Surrogate-model predictions

Pm-3m CsHgF3(100) on Fm-3m SrSe(100) by ML-predicted r2SCAN+rVV10 => interfacial work of separation 1.41 J/m^2